Fd$\bar{3}$m HfMo$_{2}$(110)/Pm$\bar{3}$m CuAu$_{3}$(111)
functional: ML-r2SCAN+rVV10
remark: this method failed a lab check
work of separation W$_{sep}$: 3.80 J/m2

P63/mmc Ti2AlC(0001) on I-4 ZnIn2Te4(100)
functional: ML-r2SCAN+rVV10
remark: this method failed a lab check
work of separation W$_{sep}$: 2.36 J/m2

P$\bar{4}$3m Cu$_{3}$NbSe$_{4}$(110)/Pm$\bar{3}$m SrTiO$_{3}$(110)
functional: ML-r2SCAN+rVV10
remark: this method failed a lab check
work of separation W$_{sep}$: 0.82 J/m2

Fm-3m YB12(111) on P-3m1 CaCd2Sb2(0001)
functional: ML-r2SCAN+rVV10
remark: this method failed a lab check
work of separation W$_{sep}$: 1.31 J/m2

Cmcm BaPd(111)/Pca2$_{1}$ ZrO$_{2}$(100), fit 2
functional: ML-r2SCAN+rVV10
remark: this method failed a lab check
work of separation W$_{sep}$: 1.09 J/m2

I$\bar{4}$2d MgGeP$_{2}$(110)/Pm$\bar{3}$m SrTiO$_{3}$(110)
functional: ML-r2SCAN+rVV10
remark: this method failed a lab check
work of separation W$_{sep}$: 1.34 J/m2

Fm-3m KI(100) on Fddd SrN6(001)
functional: ML-r2SCAN+rVV10
remark: this method failed a lab check
work of separation W$_{sep}$: 0.30 J/m2

Fddd BaAu$_{2}$P$_{4}$(001)/Im$\bar{3}$ IrAs$_{3}$(100)
functional: ML-r2SCAN+rVV10
remark: this method failed a lab check
work of separation W$_{sep}$: 1.51 J/m2

Pnnm NiSb$_{2}$(010)/P$\bar{1}$ HfZrO$_{4}$(101) [baddeleyite (-101)]
functional: ML-r2SCAN+rVV10
remark: this method failed a lab check
work of separation W$_{sep}$: 0.64 J/m2

Pnma MoO$_{3}$(100)/Pbam Bi$_{2}$Al$_{4}$O$_{9}$(001)
functional: ML-r2SCAN+rVV10
remark: this method failed a lab check
work of separation W$_{sep}$: 0.21 J/m2

P4/nmm CuMnAs(100)/Pnnm Ti$_{2}$Se(010)
functional: ML-r2SCAN+rVV10
remark: this method failed a lab check
work of separation W$_{sep}$: 2.57 J/m2

P-4m2 InGaAs2(100) [zincblende (110)] on P63/mmc AlTi4N3(0001)
functional: ML-r2SCAN+rVV10
remark: this method failed a lab check
work of separation W$_{sep}$: 3.11 J/m2

Im$\bar{3}$m Fe(110)/Pnma BaCO$_{3}$(101)
functional: ML-r2SCAN+rVV10
remark: this method failed a lab check
work of separation W$_{sep}$: 0.65 J/m2

Fm$\bar{3}$m Au(110)/P6$_{3}$mc MoN(10$\bar{1}$0), fit 2
functional: ML-r2SCAN+rVV10
remark: this method failed a lab check
work of separation W$_{sep}$: 2.25 J/m2

P6$_{3}$/mmc Ta$_{2}$AlC(0001)/Fm$\bar{3}$m CoSi$_{2}$(111)
functional: ML-r2SCAN+rVV10
remark: this method failed a lab check
work of separation W$_{sep}$: 4.58 J/m2

R$\bar{3}$m NaTlO$_{2}$(10$\bar{1}$4)/Pmn2$_{1}$ Cu$_{2}$HgSiSe$_{4}$(010)
functional: ML-r2SCAN+rVV10
remark: this method failed a lab check
work of separation W$_{sep}$: 0.52 J/m2

P6$_{3}$/mmc Re(10$\bar{1}$0)/R$\bar{3}$m SrCN$_{2}$(11$\bar{2}$0)
functional: ML-r2SCAN+rVV10
remark: this method failed a lab check
work of separation W$_{sep}$: 1.38 J/m2

P4/nmm TmOI(001) on R-3m RbSmS2(10-14)
functional: ML-r2SCAN+rVV10
remark: this method failed a lab check
work of separation W$_{sep}$: 0.26 J/m2

Pmc2$_{1}$ AlGaN$_{2}$(010) [wurtzite (10-10)]/Cmcm AgCuS(010)
functional: ML-r2SCAN+rVV10
remark: this method failed a lab check
work of separation W$_{sep}$: 1.23 J/m2

P$\bar{3}$m1 Sc$_{2}$C(0001)/I4/mmm Tb$_{2}$O$_{2}$Te(101)
functional: ML-r2SCAN+rVV10
remark: this method failed a lab check
work of separation W$_{sep}$: 1.44 J/m2

C2/c LuNbO$_{4}$(110)/Fm$\bar{3}$m Cu(111)
functional: ML-r2SCAN+rVV10
remark: this method failed a lab check
work of separation W$_{sep}$: 1.13 J/m2

Ibam Ti$_{6}$Ge$_{5}$(110)/P2$_{1}$/m MoTe$_{2}$(001)
functional: ML-r2SCAN+rVV10
remark: this method failed a lab check
work of separation W$_{sep}$: 1.02 J/m2

Pm$\bar{3}$m VRh$_{3}$(111)/F$\bar{4}$3m GaN(110), fit 2
functional: ML-r2SCAN+rVV10
remark: this method failed a lab check
work of separation W$_{sep}$: 3.03 J/m2

Fd$\bar{3}$m Si(111)/Cmc2$_{1}$ Mg$_{2}$AsN$_{3}$(100)
functional: ML-r2SCAN+rVV10
remark: this method failed a lab check
work of separation W$_{sep}$: 1.98 J/m2